SiAu3Nb2 [C2/m, monoclinic], (010) surface plane; ML-DFT-r2SCAN; surface energy 1.51 J/m2
zinc silicon nitride [Pna2_1, orthorhombic], Ru incorporated on the Si sublattice; an ML model of the study of a defect (r2SCAN, against HSE06's band edges) (remark: further charges may be stable); defect's formation energy in mid-gap, under the growth that favours it 5.06 eV
BaSrSb2As2F24 [P1, triclinic]; ML-DFT-HSE06; electronic permittivity 1.95
Co8Se [I4/mmm, tetragonal], (211) surface plane; ML-DFT-r2SCAN; surface energy 1.62 J/m2